Estimated by a model fitted to DFT

| compound | method | remark | work of separation [J/m^2] |
|---|---|---|---|
| P63/mcm Hf5Al3N(0001) on Pnma BaH2(001) | ML-estimated r2SCAN+rVV10 | this method failed a lab check: work of separation | 1.81 |
| TiO2(110) [P42/mnm] deposited on tetragonal K2PdCl4(100) | ML-estimated r2SCAN+rVV10 | - | 0.22 |